Neural-network predictions for known or invented materials

ML-r2SCAN+rVV10 predicts that Ba2CdO6Te (space group I4/m) has a hole mass of 1.71 m_e.

ML-r2SCAN+rVV10 gives Bi2Cs3ScTe6 (space group C2/m) a hole mass of 0.82 m_e.